Ta$_{9}$Zn$_{2}$ (P$\bar{1}$, No. 2) by ML-DFT (r2SCAN) => E$_{f}$ 0.03 eV atom⁻¹
TaN (Fm-3m) by ML-DFT (r2SCAN) => electrical resistivity at 300 K 17.1 μΩ cm